{"compound": "K2TlSbSe4", "space_group": "P21", "system": "(10-1) surface", "method": "ML-r2SCAN+rVV10", "ionization potential [eV]": 4.7}
{"compound": "Mg6ScZn3FeO12 (20-1)", "space_group": "C2/c, No. 15", "method": "ML-r2SCAN+U", "ionization potential [eV]": 5.0}
{"compound": "KVO(PO4)", "space_group": "P2_12_12_1, No. 19", "system": "(110) surface", "method": "ML-r2SCAN meta-GGA", "ionization potential [eV]": 4.5}
{"compound": "BaMg3O4", "space_group": "P4/nmm", "system": "(110) surface", "method": "ML-r2SCAN meta-GGA", "ionization potential [eV]": 4.2}
{"compound": "InGaSe3", "space_group": "P61", "system": "(11-20) surface", "method": "ML-r2SCAN meta-GGA", "ionization potential [eV]": 6.0}
{"compound": "RbI2Br5 (102)", "space_group": "P-1, No. 2", "method": "ML-r2SCAN+rVV10", "ionization potential [eV]": 6.5}
{"compound": "Ra2Ba(AsO4)2", "space_group": "R-3m", "system": "(10-11) surface", "method": "ML-r2SCAN meta-GGA", "ionization potential [eV]": 4.8}
{"compound": "ScZn3P3 (10-11)", "space_group": "P6_3/mmc, No. 194", "method": "ML-r2SCAN meta-GGA", "ionization potential [eV]": 4.5}
{"compound": "Sr4RuNbO8 (130)", "space_group": "Cmmm, No. 65", "method": "ML-r2SCAN meta-GGA", "ionization potential [eV]": 2.6}
{"compound": "MgSi2Se5 (010)", "space_group": "C222_1, No. 20", "method": "ML-r2SCAN+rVV10", "ionization potential [eV]": 6.0}
{"compound": "CuFeSe2 (011)", "space_group": "P1, No. 1", "method": "ML-r2SCAN+rVV10", "ionization potential [eV]": 5.5}
{"compound": "AgVN2", "space_group": "I-42d", "system": "(101) surface", "method": "ML-r2SCAN meta-GGA", "ionization potential [eV]": 5.3}